ML estimates for real and hypothetical materials (not calculations).

[ML-r2SCAN] amorphous SiO2/HfO2 interface modified by an oxide layer of 75 at.% Ra and 25 at.% Dy on a cation basis (remark: a learned potential made the glass; this method failed a lab check; the HfO2 is largely crystalline): threshold shift = -0.94 V
[ML-r2SCAN] amorphous SiO2/HfO2 interface modified by an oxide layer of 50 at.% Ce and 50 at.% Gd on a cation basis (remark: a learned potential made the glass; this method failed a lab check; the HfO2 is largely crystalline): threshold shift = -0.47 V
[ML-r2SCAN] amorphous SiO2/HfO2 interface modified by an oxide layer of 75 at.% Yb and 25 at.% Li on a cation basis (remark: a learned potential made the glass; this method failed a lab check; the HfO2 is largely crystalline): threshold shift = -0.50 V
[ML-r2SCAN] amorphous SiO2/HfO2 with an oxide layer of 50% Ge and 50% Mo (remark: a learned potential made the glass; this method failed a lab check; the HfO2 is largely crystalline): threshold shift = -0.19 V
[ML-r2SCAN] amorphous SiO2/HfO2 interface modified by an oxide layer of 50 at.% Po and 50 at.% Yb on a cation basis (remark: a learned potential made the glass; this method failed a lab check; the HfO2 is largely crystalline): threshold shift = -0.69 V
[ML-r2SCAN] amorphous SiO2/HfO2 interface modified by an oxide layer of 50 at.% Ag and 50 at.% Be on a cation basis (remark: a learned potential made the glass; this method failed a lab check; the HfO2 is largely crystalline): threshold shift = -0.62 V
[ML-r2SCAN] amorphous SiO2/HfO2 interface modified by an oxide layer of 75 at.% Ca and 25 at.% Ga on a cation basis (remark: a learned potential made the glass; this method failed a lab check; the HfO2 is largely crystalline): threshold shift = -0.66 V
[ML-r2SCAN] amorphous SiO2/HfO2 with an oxide layer of 75% Be and 25% Mo (remark: a learned potential made the glass; this method failed a lab check; the HfO2 is largely crystalline): threshold shift = 0.08 V
[ML-r2SCAN] amorphous SiO2/HfO2 interface modified by an oxide layer of 75 at.% Ce and 25 at.% Cs on a cation basis (remark: a learned potential made the glass; this method failed a lab check; the HfO2 is largely crystalline): threshold shift = -0.71 V
[ML-r2SCAN] amorphous SiO2/HfO2 interface modified by an oxide layer of 50 at.% Ba and 50 at.% W on a cation basis (remark: a learned potential made the glass; this method failed a lab check; the HfO2 is largely crystalline): threshold shift = -0.82 V
[ML-r2SCAN] amorphous SiO2/HfO2 interface modified by an oxide layer of 50 at.% Lu and 50 at.% Yb on a cation basis (remark: a learned potential made the glass; this method failed a lab check; the HfO2 is largely crystalline): threshold shift = -0.26 V
[ML-r2SCAN] amorphous SiO2/HfO2 interface modified by an oxide layer of 75 at.% Ca and 25 at.% Ba on a cation basis (remark: a learned potential made the glass; this method failed a lab check; the HfO2 is largely crystalline): threshold shift = -1.05 V
[ML-r2SCAN] amorphous SiO2/HfO2 with a dipole layer of Po oxide (remark: a learned potential made the glass; this method failed a lab check; the HfO2 is largely crystalline): threshold shift = -0.84 V
[ML-r2SCAN] amorphous SiO2/HfO2 interface modified by an oxide layer of 50 at.% Dy and 50 at.% Y on a cation basis (remark: a learned potential made the glass; this method failed a lab check; the HfO2 is largely crystalline): threshold shift = -0.39 V
[ML-r2SCAN] amorphous SiO2/HfO2 with an oxide layer of 50% Be and 50% Nd (remark: a learned potential made the glass; this method failed a lab check; the HfO2 is largely crystalline): threshold shift = -0.31 V
[ML-r2SCAN] amorphous SiO2/HfO2 with an oxide layer of 75% Ag and 25% Na (remark: a learned potential made the glass; this method failed a lab check; the HfO2 is largely crystalline): threshold shift = -1.14 V